{"compound": "VAl3", "space_group": "I4/mmm", "method": "ML-r2SCAN meta-GGA", "imaginary dielectric function ε2 (interband only) at 2 eV": 25.4}
{"compound": "La2InN", "space_group": "Cmcm", "method": "ML-r2SCAN meta-GGA", "imaginary dielectric function ε2 (interband only) at 2 eV": 15.6}
{"compound": "NbCo3Sn12", "space_group": "Pm", "method": "ML-r2SCAN meta-GGA", "imaginary dielectric function ε2 (interband only) at 2 eV": 33.9}
{"compound": "CaGa7", "space_group": "C2/m", "method": "ML-r2SCAN meta-GGA", "imaginary dielectric function ε2 (interband only) at 2 eV": 35.9}
{"compound": "SrAu5In2", "space_group": "Imm2", "method": "ML-r2SCAN meta-GGA", "imaginary dielectric function ε2 (interband only) at 2 eV": 15.0}
{"compound": "BaCu4Pt4", "space_group": "I4/m", "method": "ML-r2SCAN meta-GGA", "imaginary dielectric function ε2 (interband only) at 2 eV": 21.2}
{"compound": "Ta2ZnIn", "space_group": "I4/mmm", "method": "ML-r2SCAN meta-GGA", "imaginary dielectric function ε2 (interband only) at 2 eV": 17.5}
{"compound": "RhAuZn", "space_group": "P63/mmc", "method": "ML-r2SCAN meta-GGA", "imaginary dielectric function ε2 (interband only) at 2 eV": 20.8}
{"compound": "Y3Nb8", "space_group": "C2/m", "method": "ML-r2SCAN meta-GGA", "imaginary dielectric function ε2 (interband only) at 2 eV": 20.8}
{"compound": "Ca6Mn5Ni", "space_group": "Immm", "method": "ML-r2SCAN meta-GGA", "imaginary dielectric function ε2 (interband only) at 2 eV": 10.5}
{"compound": "Sr8Ni4Sb3Te10", "space_group": "R-3m", "method": "ML-r2SCAN+rVV10", "imaginary dielectric function ε2 (interband only) at 2 eV": 5.49}
{"compound": "Ba2ZnGaCu3Ag3", "space_group": "P-4m2", "method": "ML-r2SCAN meta-GGA", "imaginary dielectric function ε2 (interband only) at 2 eV": 12.0}